Estimates for ideal, clean interfaces

## HfB2(0001) [P6/mmm]/BiCuS2(001) [Pnma] stack
surrogate r2SCAN+rVV10 results
remark: this method failed a lab check: work of separation
work of separation per unit area: 3.19 J/m2

## R-3m Sb(0001) on C2221 BaNb2O6(010)
surrogate r2SCAN+rVV10 results
remark: this method failed a lab check: work of separation
work of separation per unit area: 0.31 J/m2